Estimates, from a fitted model

For each compound: ML-estimated a-axis lattice constant [Å]; ML-estimated formation enthalpy [eV/atom]; ML-estimated modulus of elasticity [gigapascals]; ML-estimated bulk modulus [GPa]; ML-estimated highest phonon frequency [cm⁻¹]
TbGdCO (R-3m, rhombohedral): 3.753 -2.02 160 121 571
BaIn2 (P6_3/mmc, hexagonal): 5.138 -0.50 55 33.5 140
Ca3Co13B2 (P6/mmm, hexagonal): 5.268 -0.13 150 129 430
SmFe1.95Si2Ni0.05 (I4/mmm, tetragonal): 3.920 -0.59 180 123 409
CsEuSbF (P4/nmm, tetragonal): 4.671 -2.12 31 24.8 229
HoBRh (P-62m, hexagonal): 6.66 -0.74 130 145 593
AgGa(CN)4 (P-43m, cubic): 6.49 0.32 9 23.1 2188
Cd0.8Ca0.2 (P6_3/mmc, hexagonal): 6.269 -0.23 59 45.4 171